Estimates, from a fitted model

Columns: ML-estimated lattice constant c [angstroms]; ML-estimated thermal conductivity [W/(m K)]; ML-estimated volume per atom [Å³]; ML-estimated formation enthalpy [eV/at.]; ML-estimated Debye temperature Θ_D [kelvins]
AgGeLi (P-6m2) is 5.23 32 16.4 -0.21 286
tetragonal Al2GeTe (I-42d) is 12.09 14 26 -0.31 303
Hf3.92Ga0.08Al3 (P6/mmm) is 6.27 24 19.0 -0.44 333
BaCu2GeO4 (P31) is 8.40 1.4 14.7 -1.80 328
PN6I15 (R-3) is 13.58 0.9 34 0.31 109
AuFeS6Te (P42nm) is 8.76 1.9 22 -0.16 225
rhombohedral BePtO2 (R-3m) is 12.07 100 9.7 -1.66 466
HoIO (P4/nmm) is 9.75 3.0 23 -3.01 203
rhombohedral Tm3GaO6 (R-3) is 10.06 4.7 13.0 -3.56 423
hexagonal Tb2Al3Co (P6_3/mmc) is 6.05 5.5 19.2 -0.55 358
HoAlSb (P63/mmc) is 9.22 17 24 -0.80 260
rhombohedral B3Ba3F4KMg3O9 (R3m) is 12.32 1.9 13.2 -3.25 381
tetragonal NdCo2GeB2 (I4/mmm) is 9.33 17 13.0 -0.54 450
TbCuSn (P63mc) is 7.33 5.7 21 -0.62 310
huntite-type EuAl3(BO3)4 is 8.13 8 9.0 -3.13 692
tetragonal SrPt0.75Ni0.25Sn3 (I4mm) is 12.92 21 25 -0.62 206
tetragonal CrHgGe4S4N4 (I-4) is 9.29 2.4 18.0 -0.29 308
CeMgSi3 (I4mm) is 9.81 6.1 20 -0.50 365
hexagonal BaP5Pd9 (P6_3/mmc) is 5.67 11 15.8 -0.68 244
tetragonal BaNiPF (P4/nmm) is 8.93 5.9 18.8 -2.06 292
hexagonal LaZnP (P6_3/mmc) is 11.96 2.2 22 -1.12 354
hexagonal LaTaGa (P-62m) is 6.47 2.9 24 -0.38 216
tetragonal La1.09Sr0.91MnO4 (I4/mmm) is 13.29 4.3 13.6 -3.07 422
tetragonal YAg2Ge2 (I4/mmm) is 10.83 32 19.4 -0.41 293